Machine-learning estimates, not calculations

Within ML-HSE06 hybrid DFT, As on Zn's site next to a vacancy of Zn in wurtzite ZnO in P63mc is found to have a pairing energy (energy released on pairing) for neutral defects of 4.37 eV.

The silicon–vacancy complex (Si_O–V_Hf) in monoclinic hafnium oxide was studied in ML-HSE06 hybrid DFT, where its pairing energy (energy released on pairing) for Si_O[0] + V_Hf[4-] -> (Si_O–V_Hf)[4-] equals 2.31 eV.

The beryllium–hydrogen complex (Be_Zr–H_i) in monoclinic zirconia was studied in surrogate HSE06 hybrid DFT, where its pairing energy (energy released on pairing) for Be_Zr[2-] + H_i[+] -> (Be_Zr–H_i)[-] equals 1.4 eV.

The tin–carbon complex (Sn_Mg–C_i) in magnesium oxide was studied in ML-estimated HSE06 hybrid DFT, where its pairing energy (energy released on pairing) for Sn_Mg[2+] + C_i[0] -> (Sn_Mg–C_i)[2+] equals 0.51 eV.

Within ML-HSE06 hybrid DFT, the iron–yttrium complex (Fe_Ga–Y_Ga) in beta-gallium oxide in C2/m, no. 12 is found to have a pairing energy (energy released on pairing) for Fermi level at the conduction band minimum of 0.12 eV.

Within ML-predicted HSE06 hybrid DFT, Ca on Al's site next to Li on Al's site in alpha-Al2O3 in R-3c is found to have a pairing energy (energy released on pairing) for Ca_Al[0] + Li_Al[+] -> (Ca_Al–Li_Al)[+] of 1.4 eV.

The niobium–vacancy complex (Nb_Si–V_Si) in α-quartz silica was studied in surrogate HSE06 hybrid DFT, where its pairing energy (energy released on pairing) for Nb_Si[+] + V_Si[-] -> (Nb_Si–V_Si)[0] equals 4.52 eV.

S on Ge's site next to a vacancy of Ge in zinc-blende SiGe in F-43m (an ordered alloy) was studied in ML-estimated HSE06 hybrid DFT, where its pairing energy (energy released on pairing) for S_Ge[0] + V_Ge[2-] -> (S_Ge–V_Ge)[2-] equals 1.63 eV.